Estimates, from a fitted model

# ML-estimated bandgap [electronvolts]; ML-estimated melting point [K]; ML-estimated thermal conductivity [W/(cm K)]; ML-estimated heat of formation [eV/atom]; ML-estimated Debye temperature [K]
Ca2TaNdO6: 4.50, 2500, 0.0209, -3.46, 446
AgSbSO: 2.09, 910, 0.0060, -0.68, 207
Al$_{0.46}$Ga$_{0.54}$P: 2.37, 1900, 0.317, -0.64, 467
MgCl$_{1.23}$F$_{0.77}$: 8.29, 1100, 0.056, -2.84, 390
SiIO: 4.25, 720, 0.0329, -1.53, 173
KTaGeSe$_5$: 1.39, 1000, 0.0082, -0.79, 167
Zn$_3$GeSb$_2$S$_8$: 2.13, 1000, 0.0097, -0.60, 251
Te$_{0.98}$Si$_{0.02}$O$_2$ (P4$_3$2$_1$2): 3.68, 990, 0.0224, -1.15, 235
monoclinic Rb2KZn2H5C4O14 (P21/c): 5.52, 760, 0.0103, -1.63, 328
Ba$_{0.54}$Zn$_{0.46}$O: 4.00, 1700, 0.0228, -2.41, 320
Na$_{0.9}$Rb$_{0.1}$SnAs: 0.68, 880, 0.0163, -0.38, 225
PdSO: 1.34, 950, 0.129, -0.54, 253
Li$_{0.4}$Zn$_{0.6}$Ge$_{1.1}$Ga$_{0.9}$N$_3$ (P6$_3$mc): 3.21, 1700, 0.099, -0.50, 575
Sr$_{0.92}$Ca$_{0.08}$Al$_2$O$_4$: 6.69, 2000, 0.0279, -3.45, 514
SmTlGeSe4: 1.71, 1100, 0.0057, -1.02, 173
RbDyZnTe3: 1.75, 1400, 0.0090, -1.22, 156
Zn0.3Mg0.7ZrS3: 2.23, 1500, 0.0179, -1.67, 330
Zn$_2$SMoO$_7$: 4.35, 1100, 0.0183, -1.77, 317
La1.99Nd0.01O3: 5.44, 2400, 0.0310, -3.74, 341
LiLa$_3$(FO$_2$)$_2$: 5.59, 2000, 0.0310, -3.79, 372
Cu$_{1.45}$Li$_{0.55}$SnS$_3$: 1.35, 1100, 0.0216, -0.60, 295
Zn$_{0.06}$Cd$_{2.94}$Sb$_2$: 0.38, 740, 0.0092, -0.07, 152
AsAl(CuTe2)2: 0.89, 920, 0.0247, -0.26, 215
Y$_3$Pd$_3$Sb$_4$: 0.35, 1700, 0.0306, -1.10, 257